## BiCaS2Br [C2/m]
ML-r2SCAN shifted to the HSE06 gap results
birefringence in the long-wavelength limit: 0.22

## barium vanadium arsenide Ba2VAs [Amm2, #38]
ML-r2SCAN meta-GGA results
700–1350 nm absorption cross section per volume of a sphere in water in the small-particle limit: 7.1 μm²/μm³